Compound & Space group & System & Functional & Defect formation enthalpy ΔH$_f$ [eV] \\
\hline
Cu2InAlSeS3 & P1 & neutral Cu vacancy, Cu-rich & ML-r2SCAN & 0.45 \\
cadmium aluminum sulfide & Cmcm, orthorhombic & neutral S vacancy ($\mathrm{V_{S}}$), S-rich & ML-r²SCAN+rVV10 & 2.77 \\
LiAlSeS & Pmm2 & neutral S vacancy, S-rich & ML-r²SCAN+rVV10 & 4.10 \\
MgBi$_2$Te$_4$ & R$\bar{3}$m, rhombohedral & neutral Bi vacancy ($\mathrm{V_{Bi}}$), Bi-rich & ML-r²SCAN+rVV10 & 2.14 \\